Machine-learning estimates, not calculations

{"formula": "zinc-blende ZnS", "sg": "No. 216", "case": "substitutional P on the S site paired with substitutional N on the S site", "xc": "ML-HSE06", "remark": "shallow levels aren't counted", "transition level (0/-2) above E_v [eV]": 1.32}